Neural-network predictions for real and hypothetical materials.

[ML-r2SCAN+rVV10] single-layer phosphorene in contact with Cu (110): energy per unit area to separate the interface into unrelaxed slabs = 1.7 J/m2
[an ML model of a dielectric-dependent hybrid with spin–orbit coupling] PbSn₀.₂₅Zr₀.₇₅O₃/BaSnO₃ interface (substrate: LaScO₃(001)) (remark: this method failed a lab check): conduction band discontinuity ΔEc (positive if higher in the second layer) = -1.2 eV
[ML-r2SCAN] SrRhN [P4₂/mmc]: G-modulus = 51 GPa
[ML-r2SCAN] AlSi/a-SiO₂ (remark: a learned potential made the glass): work per unit area to separate the interface without relaxation = 1.1 J/m2
[ML-HSE06] BaTi₂Nb₂O₆ [P4/mmm]: estimated bandgap energy = 0.0 eV
[ML-r2SCAN] amorphous Si66Al22B12 oxynitride with 17% N (remark: a learned potential made the glass): static dielectric constant = 5.1
[ML-r2SCAN+rVV10] bismuth iodide [R3̄], temperature: 300: direction-averaged phonon thermal conductivity of the isotopically pure crystal at 300 K from the Boltzmann transport equation with r2SCAN = 0.5 W/(m·K)
[ML-r2SCAN, quasi-harmonic to first order] Ba₃ZrO₅ [P4/ncc]: r2SCAN-calculated average linear thermal expansivity at T = 300 K = 12 ×10⁻⁶ K⁻¹
[ML-r2SCAN] dititanium carbide [Pbcn]: plasma frequency = 2.8 eV
[ML-r2SCAN+rVV10] CuAsTe₂ [Pnma]: formation energy per atom = 0.0 eV/atom
[ML-HSE06 with spin–orbit coupling] In0.6875Ga0.3125As/ZnTe on InP(001) (remark: this method failed a lab check): valence band discontinuity ΔEv (positive if higher in the first layer) = -0.1 eV
[ML-r2SCAN+U] K₃Ti₇Hg₃S₂F₂₇ [C2/c], at T = 300 K: κ_lat without phonon-isotope scattering = 0.8 W/(m·K)
[ML-HSE06] PbMo₃V₄O₁₂ [P4mm]: estimated bandgap energy = 1.6 eV
[ML-r2SCAN] amorphous 46.7B₂O₃-20Al₂O₃-33.3SiO₂ (mol%) (remark: a learned potential made the glass): static dielectric constant = 4.2
[ML-r2SCAN+rVV10] PdNCl (2L) (remark: this method failed a lab check): work of adhesion = 0.27 J/m2
[ML-r2SCAN+rVV10] PbF4 [P42/n]: G-modulus = 25 GPa
[ML-r2SCAN+rVV10] a-P₃₃Sn₂₅Te₄₂ (remark: a learned potential made the glass): elastic modulus = 26 GPa
[ML-r2SCAN+D3] a-Ge₃₁Ga₁₀Se₅₉ (remark: a learned potential made the glass): estimated E_gap (excl. tail states) = 1.7 eV
[ML-r2SCAN+rVV10] SbSe [R3m]: average linear thermal expansivity at T = 300 K = 15 ×10⁻⁶ K⁻¹
[an ML model of a dielectric-dependent hybrid with spin–orbit coupling] PbGe₀.₅Zr₀.₅O₃/Bi₀.₅La₀.₅AlO₃ interface (substrate: PbSnO₃(001)) (remark: this method failed a lab check): conduction band discontinuity ΔEc (positive if higher in the second layer) = 0.1 eV
[ML-r2SCAN] LiCa4Pt2Au [Fmmm]: G-modulus = 23 GPa
[ML-r2SCAN+rVV10] Sr2Cd2Te8S5 [P-1]: bulk modulus B0 = 28 GPa
[ML-r2SCAN] (201) Sn₄Cu surface [C2/m]: surface formation energy = 0.5 J/m2
[ML-r2SCAN+U] H₁₈C₂₂N₁₅ClO₁₀ [P1̄]: bulk modulus B0 = 14 GPa
[ML-r2SCAN] TaTi₇V₄₀ [I4mm]: bulk modulus B0 = 133 GPa
[ML-HSE06 with spin-orbit coupling] Ag₃CrPd₃S₄ [P4̄3m]: estimated bandgap energy = 0.0 eV
[ML-r2SCAN] ScCuSi2 [Immm]: plasma frequency = 3.5 eV
[ML-r2SCAN with hybrid band edges] a-Al₀.₉Sc₀.₁O₀.₉₁P₀.₃₉/single-layer WSe₂ insulator-semiconductor interface (remark: a learned potential made the glass; this method failed a lab check): conduction band discontinuity ΔEc (positive if higher in the insulator) = 1.3 eV
[ML-r2SCAN] diamond (001)/AgZn interface: energy per unit interface area = 4.4 J/m2
[ML-HSE06 with spin–orbit coupling] In0.75Ga0.25As0.8125Sb0.1875/GaAs0.5Sb0.5 on InP(001) (remark: this method failed a lab check): valence band discontinuity ΔEv (positive if higher in the first layer) = 0.0 eV
[ML-r2SCAN+rVV10] (110) AgHg₂InTe₄ surface [I4̄2m], from the bulk band edges: E_vac − E_VBM = 5.2 eV
[ML-r2SCAN] (001) Sc₄Ta₆C₉ surface [C2/m]: vacuum work function = 3.1 eV